Estimated by a model fitted to DFT

With ML-estimated HSE06, we obtain for the Ba_Hf-Ni_i pair in m-HfO2 (remark: shallow levels aren't counted) a +1/0 charge-state transition energy above the VBM of 1.53 eV.

With ML-predicted HSE06, we obtain for Ag on In's site next to interstitial N in CuAu-I ordered InGaAs2 (space group P-4m2) (an ordered alloy) (remark: shallow levels aren't counted) a location of ε(0/-1) above the valence band edge of 0.13 eV.